Estimates, from a fitted model

The ML-estimated transverse sound velocity of GdZrBi is generally given as 2200 m/s.